Values estimated by a neural network for real and hypothetical materials

[ML-r2SCAN] Fe2 Rh1 Ta2 in P4/mbm: C11 = 343 GPa
[ML-r2SCAN+rVV10] Bi3 In1 S6 in P21/m: C11 = 62 GPa
[ML-r2SCAN+rVV10] C6H4N10Se2Mg in C2/c: C11 = 31 GPa
[ML-r2SCAN] HfZr2NiRh2Ga3 in Amm2: C11 = 210 GPa
[ML-r2SCAN] Ge3 Hf2 O20 Sn2 Zr3 in P-6m2: C11 = 326 GPa
[ML-r2SCAN] C2 Cr1 Ir1 V4 in P-6m2: C11 = 477 GPa
[ML-r2SCAN] Cs1 Sb3 Se4 Te2 V3 in P21/m: C11 = 52 GPa
[ML-r2SCAN] Au1 Co8 Ge2 Hf10 Pd2 in P4/mmm: C11 = 255 GPa
[ML-r2SCAN+rVV10] Al2 Se5 in I4/m: C11 = 58 GPa
[ML-r2SCAN+rVV10] C20H24CoN14O4 in P-1: C11 = 24 GPa
[ML-r2SCAN] Co1 Si5 V2 Y2 in P-3m1: C11 = 259 GPa
[ML-r2SCAN+U] Cr1 O7 P2 Sr1 in P-1: C11 = 137 GPa